# A fitted model's guesses for known or invented materials

We ran ML-r2SCAN+rVV10 with HSE06 band edges on the Co(0001)/matlockite-type LaOBr(001) interface and found that its electron barrier is 1.42 eV.
When the Ga(010)/β-NaFeO2-type MgSiN<sub>2</sub>(100) interface is calculated with ML-r2SCAN+rVV10 with HSE06 band edges, the electron barrier is 2.96 eV.
We ran ML-r2SCAN+rVV10 with HSE06 band edges on the Al<sub>3</sub>Sc(111)/rock salt-type KBr(110) interface and found that its electron barrier is 2.11 eV.
We ran ML-r2SCAN+rVV10 with HSE06 band edges on the CuZn(110)/scheelite-type CaWO<sub>4</sub>(001) interface and found that its electron barrier is 1.20 eV.
When the La(111)/ZrO<sub>2</sub>(001) (baddeleyite type) interface is calculated with ML-r2SCAN+rVV10 with HSE06 band edges, the electron barrier is 0.74 eV.
We ran ML-r2SCAN+rVV10 with HSE06 band edges on the Cu(001)/Mg-terminated cubic perovskite-type KMgF<sub>3</sub>(001) interface and found that its electron barrier is 4.51 eV.
We ran ML-r2SCAN+rVV10 with HSE06 band edges on the CuAu(101)/zircon-type YVO<sub>4</sub>(100) interface and found that its electron barrier is 0.49 eV.
When the NiAl(110)/Al<sub>2</sub>O<sub>3</sub>(0001) (corundum type) interface is calculated with ML-r2SCAN+rVV10 with HSE06 band edges, the electron barrier is 4.75 eV.
When the Sn(100)/cuprite-type Cu<sub>2</sub>O(111) interface is calculated with ML-r2SCAN+rVV10 with HSE06 band edges, the electron barrier is 0.93 eV.
We ran ML-r2SCAN+rVV10 with HSE06 band edges on the Os(0001)/TiO2-terminated cubic perovskite-type SrTiO<sub>3</sub>(001) interface and found that its electron barrier is 0.44 eV.
We ran ML-r2SCAN+rVV10 with HSE06 band edges on the Ir(111)/antifluorite-type Na<sub>2</sub>O(110) interface and found that its electron barrier is 1.22 eV.
When the Tl(0001)/wurtzite-type BeO(11−20) interface is calculated with ML-r2SCAN+rVV10 with HSE06 band edges, the electron barrier is 4.36 eV.
We ran ML-r2SCAN+rVV10 with HSE06 band edges on the Cu<sub>3</sub>Au(111)/TiO2-terminated cubic perovskite-type SrTiO<sub>3</sub>(001) interface and found that its electron barrier is 0.32 eV.
When the Nb(110)/cubic perovskite-type KTaO<sub>3</sub>(110) interface is calculated with ML-r2SCAN+rVV10 with HSE06 band edges, the electron barrier is -0.39 eV.
When the In(101)/Ga<sub>2</sub>O<sub>3</sub>(01−12) (corundum type) interface is calculated with ML-r2SCAN+rVV10 with HSE06 band edges, the electron barrier is 0.91 eV.
When the Rh(111)/fluorite-type ThO<sub>2</sub>(110) interface is calculated with ML-r2SCAN+rVV10 with HSE06 band edges, the electron barrier is 3.48 eV.